Machine-learning estimates (not calculations).

Compound	Space group	System	Theory	Surface energy [J/m2]
WNi7 intermetallic	I4/mmm	(114) surface	ML-DFT-PBEsol	2.5
cerium titanium nitride CeTi7N8	Fm-3m	(211) surface	ML-DFT-r2SCAN	1.8
thallium nickel sulfide TlNi2S3	P-3m1	(10-10) surface	ML-DFT-r2SCAN	0.5
AgBa2O6Te (112)	I4/m	-	ML-DFT-r2SCAN	0.8
SrZn2In5 intermetallic	Immm	(110) surface	ML-DFT-r2SCAN	0.5
Cu2GeO3 (001)	Pnma	-	ML-DFT-r2SCAN	0.5
V3W3Mo2 intermetallic	Immm	(031) surface	ML-r²SCAN+rVV10	3.7
Bi10O24Se3 (101)	C2	-	ML-DFT-r2SCAN	0.4
Rb2TiTeO6	Fm-3m	(100) surface	ML-r²SCAN+U	0.8
IrAl	Pm-3m	(210) surface	ML-DFT-r2SCAN	2.4
zirconium aluminum silicide ZrAl2Si	I4/mmm	(001) surface	ML-DFT-r2SCAN	1.4
Ir4Ru3	I4/mmm	(101) surface	ML-DFT-r2SCAN	3.1
ClH2K3 (11-21)	P-3m1	-	ML-r²SCAN+rVV10	0.3
Ni2Ga3	P-3m1	(0001) surface	ML-r²SCAN+rVV10	1.7
LiLa2Hf16 intermetallic	R3m	(12-32) surface	ML-DFT-r2SCAN	1.7
hafnium yttrium tungsten nitride Hf4Y3WN8	Pmmn	(001) surface	ML-DFT-r2SCAN	1.5